ML estimates for real and hypothetical materials (not simulated directly)

When a Ni$_{3}$Ge contact on zinc sulfide (001) is calculated with ML-r2SCAN with HSE06 band edges (remark: this method failed a lab check), the Schottky barrier Φ$_{n}$ is 1.4 eV.

When Pd2Ga on BeTe(001) is calculated with ML-r2SCAN with HSE06 band edges (remark: this method failed a lab check), the Schottky barrier Φ$_{n}$ is 2.0 eV.

When a Pt$_{3}$Sn contact on silicon(001), with O segregation is calculated with ML-r2SCAN with HSE06 band edges (remark: this method failed a lab check), the Schottky barrier Φ$_{n}$ is 0.7 eV.

When an YSn$_{3}$ contact on diamond(001) is calculated with ML-r2SCAN with HSE06 band edges (remark: this method failed a lab check), the Schottky barrier Φ$_{n}$ is 4.4 eV.

We ran ML-r2SCAN with HSE06 band edges on a hafnium diboride contact on gallium nitride (000$\bar{1}$) (remark: this method failed a lab check) and found that its Schottky barrier Φ$_{n}$ is 0.4 eV.

We ran ML-r2SCAN with HSE06 band edges on a PtSn$_{4}$ contact on AlGaN$_{2}$(0001) (remark: this method failed a lab check) and found that its Schottky barrier Φ$_{n}$ is 1.7 eV.

We ran ML-r2SCAN with HSE06 band edges on ScPt3 on GaN(000-1) (remark: this method failed a lab check) and found that its Schottky barrier Φ$_{n}$ is 0.6 eV.

We ran ML-r2SCAN with HSE06 band edges on an YGa$_{2}$ contact on silicon(001) (remark: this method failed a lab check) and found that its Schottky barrier Φ$_{n}$ is 0.2 eV.